Machine-learning estimates, not calculations

{"formula": "cubic Ag (100) deposited on cubic ThRh3 (100)", "xc": "surrogate r2SCAN+rVV10", "work of separation [J/m²]": 3.62}